Estimates for ideal, clean interfaces

* P4/mmm MnPd(110) on Pm-3m PrMg(110): ML-estimated r²SCAN+rVV10 work of separation 2.59 J/m²
* Nb2B3(010) [Cmcm] on top of BaTi2O5(001) [C2]: ML-estimated r²SCAN+rVV10 (remark: this method failed a lab check: work of separation) work of separation 1.25 J/m²
* Nb3Pt(110) [Pm-3n] on top of YPd3(110) [Pm-3m]: ML-estimated r²SCAN+rVV10 work of separation 4.26 J/m²
* Fm-3m Co2MnGa(110) on Fm-3m Ag(111): ML-estimated r²SCAN+rVV10 work of separation 2.63 J/m²
* MgO(100) [Fm-3m] on top of CsICl2(11-20) [R-3m]: ML-estimated r²SCAN+rVV10 work of separation 0.31 J/m²
* CuInS2(101) [I-42d] on top of MgBr2(0001) [P-3m1]: ML-estimated r²SCAN+rVV10 work of separation 0.17 J/m²
* AgAuF4(110) [I4/mcm] on top of KBr(110) [Fm-3m]: ML-estimated r²SCAN+rVV10 work of separation 0.79 J/m²
* LaPd3(100) [Pm-3m] on top of Ru2Si(001) [Pnma]: ML-estimated r²SCAN+rVV10 work of separation 3.37 J/m²
* TaO2(101) [P42/mnm] on top of VRh3(110) [Pm-3m]: ML-estimated r²SCAN+rVV10 work of separation 3.16 J/m²
* Ti3InN(110) [Pm-3m] on top of FeSe2(010) [Pnnm]: ML-estimated r²SCAN+rVV10 (remark: this method failed a lab check: work of separation) work of separation 3.2 J/m²
* P-6m2 NbN(10-12) on P4/mmm MnPt(101): ML-estimated r²SCAN+rVV10 work of separation 3.44 J/m²
* AgMg(110) bonded to PdCoO2(01−11) (delafossite structure): ML-estimated r²SCAN+rVV10 (remark: this method has passed no lab check, and failed one on pairs that react) work of separation 2.56 J/m²
* Au(110) [Fm-3m] on top of YB4(110) [P4/mbm]: ML-estimated r²SCAN+rVV10 work of separation 3.39 J/m²
* ZrTe5(021) [Cmcm] on top of Ca3SnO(110) [Pm-3m]: ML-estimated r²SCAN+rVV10 (remark: this method failed a lab check: work of separation) work of separation 1.17 J/m²
* Nb5Ge3(110) [I4/mcm] on top of BaSb2O6(10-11) [P-31m]: ML-estimated r²SCAN+rVV10 (remark: this method failed a lab check: work of separation) work of separation 3.07 J/m²
* C(0001) [P63/mmc] on top of NiB(111) [Cmcm]: ML-estimated r²SCAN+rVV10 work of separation 0.4 J/m²
* TiH2(101) [I4/mmm] on top of ZnF2(100) [P42/mnm]: ML-estimated r²SCAN+rVV10 (remark: this method failed a lab check: work of separation) work of separation 1.17 J/m²
* Rb2PtCl6(110) [Fm-3m] on top of AlAs(110) [F-43m]: ML-estimated r²SCAN+rVV10 work of separation 0.44 J/m²
* Bi2Se3(0001) [R-3m] on top of Cu2CdGeTe4(110) [I-42m]: ML-estimated r²SCAN+rVV10 work of separation 0.29 J/m²
* ZrS(001) [P4/nmm] on top of GeSe(001) [Pnma]: ML-estimated r²SCAN+rVV10 (remark: this method failed a lab check: work of separation) work of separation 0.46 J/m²
* Ce(111) bonded to AlN(10−10) (wurtzite structure): ML-estimated r²SCAN+rVV10 (remark: this method failed its lab check) work of separation 2.37 J/m²
* La(111) bonded to MgWO4(−111) (wolframite structure): ML-estimated r²SCAN+rVV10 (remark: this method failed a lab check: a work of adhesion's change between two substrates) work of separation 1.74 J/m²
* BaNb4O6(001) [P4/mmm] on top of MoSe2(0001) [P63/mmc]: ML-estimated r²SCAN+rVV10 (remark: this method failed a lab check: work of separation) work of separation 0.78 J/m²
* YMg(100) [Pm-3m] on top of SbI3(10-11) [R-3]: ML-estimated r²SCAN+rVV10 (remark: this method failed a lab check: work of separation) work of separation 2.69 J/m²